a-Si0.51B0.34Al0.15O0.54N0.81 was studied in ML-r2SCAN+rVV10 (remark: a learned potential made the glass), where its formation energy equals -1.69 eV/atom.

Within ML-r2SCAN+rVV10 with HSE06 band edges, Fm-3m PbS(100) on Fm-3m BaS(100) is found to have a valence offset (film less substrate) of 1.57 eV.

Within ML-r2SCAN on a learned potential's paths, Mn diffusion via vacancies in Mn9CoGe4 (space group I222, No. 23) (path: the easiest) is found to have a migration barrier of 0.80 eV.

a-Si0.39Ti0.37Sc0.15Sr0.09O1.33N0.33 was studied in ML-r²SCAN (remark: a learned potential made the glass), where its formation energy equals -2.72 eV/atom.